A fitted model's guesses for possibly hypothetical materials:

| compound | method | free energy of grain boundary segregation [eV] |
|---|---|---|
| Rh host with B solute at T = 900 K | ML-r2SCAN | -1.12 |
| Al host with O solute at T = 700 K | ML-r2SCAN | -0.31 |
| Cu host with Sn solute at T = 400 K | ML-r2SCAN | -0.63 |
| Pt host with I solute at T = 700 K | ML-r2SCAN | -1.00 |
| Pt host with O solute at T = 850 K | ML-r2SCAN | -0.46 |
| Ti host with Sr solute at T = 650 K | ML-r2SCAN | -0.48 |
| Ag host with Li solute at T = 450 K | ML-r2SCAN | -0.09 |
| Cu host with Tl solute at T = 500 K | ML-r2SCAN | -0.75 |